- ErZn12/gallium nitride (000-1): ML-r2SCAN interface energy 1.24 J/m²
- Zr3In/AlGaAs2 (001): ML-r2SCAN interface energy -0.28 J/m²